Machine-learning estimates, not calculations

According to ML-r²SCAN+rVV10, I4/mmm VNi3(112) on I-42d ZnCN2(110) (remark: this method failed a lab check: work of separation) has an interface separation energy of 1.4 J m-2.
At the ML-r²SCAN+rVV10 level, fluorite-type NiSi2(111)/tetragonal CuAl2(110) shows an interface separation energy of 2 J m-2.
At the ML-r²SCAN+rVV10 level, tetragonal FePt(001)/rhombohedral LaCuO3(01-12) shows an interface separation energy of 5.2 J m-2.
At the ML-r²SCAN+rVV10 level, cubic Ca(111)/C15 NdMg2(111) shows an interface separation energy of 1.3 J m-2.
At the ML-r²SCAN+rVV10 level, rhombohedral CuInO2(11-20)/cubic BeS(110) shows an interface separation energy of 1.4 J m-2.
At the ML-r²SCAN+rVV10 level, kesterite Cu2ZnSnS4(100)/cubic PbTe(100) shows an interface separation energy of 0.4 J m-2.
At the ML-r²SCAN+rVV10 level, Pm-3m NbO(100) on Pm-3m NbIr3(100) shows an interface separation energy of 5.4 J m-2.
According to ML-r²SCAN+rVV10, bcc Na(110)/pyrochlore Gd2Ti2O7(110) (remark: this method failed a lab check: work of separation) has an interface separation energy of 0.9 J m-2.
According to ML-r²SCAN+rVV10, Pb(111) on ZnAl2O4(001) (spinel structure) (remark: this method failed a lab check: a work of adhesion's change between two substrates) has a work of interfacial separation per unit area of 0.5 J m-2.
At the ML-r²SCAN+rVV10 level, tetragonal BiOBr(001)/tetragonal BaTiO3(100) shows an interface separation energy of 0.6 J m-2.
According to ML-r²SCAN+rVV10, C15 NdMg2(110)/antiperovskite Na3OCl(110) (remark: this method failed a lab check: work of separation) has an interface separation energy of 1.3 J m-2.
At the ML-r²SCAN+rVV10 level, L10 MnPt(110)/monoclinic InTaO4(11-1) (remark: this method failed a lab check: work of separation) shows an interface separation energy of 1.5 J m-2.